# Output of a DFT surrogate for possibly hypothetical materials

- Ni2As2O7 (C2/m): ML-hybrid DFT (HSE06) optical dielectric constant 3.45
- CdSiN2 (#33), substitutional Al impurity at the Si site: an ML model of the study of a defect (r²SCAN, against HSE06's band edges) (remark: further charges may be stable) mid-gap defect formation energy in the most favourable chemical-potential limit 1.34 eV
- amorphous SiO2/HfO2 gate stack with 50% Mg–50% Sc oxide dipole layer: ML-DFT (r2SCAN) (remark: a learned potential made the glass; this method failed a lab check; the HfO2 is largely crystalline) Vth shift -0.256 V
- MgCa18Sr8O27 (#166), vacant Sr site: ML-r²SCAN with HSE06 band edges (remark: further charges may be stable) (-1/0) level relative to the valence band maximum 0.79 eV